Estimated by a model fitted to DFT

## I4/mcm V5Si3(100) on Cmcm SnSe(010)
ML-r2SCAN+rVV10 results
remark: this method failed a lab check: work of separation
work of separation: 2.37 J/m²

## Pm-3m CsCl(100) on Pnma CaSnO3(010)
ML-r2SCAN+rVV10 results
work of separation: 0.67 J/m²

## film of Mg(0001) on SiC(110) [F-43m]
ML-r2SCAN+rVV10 results
remark: this method failed a lab check: work of separation
work of separation: 2.37 J/m²

## film of Mn2Au(001) on Rb2O(110)
ML-r2SCAN+rVV10 results
remark: this method failed a lab check: work of separation
work of separation: 1.21 J/m²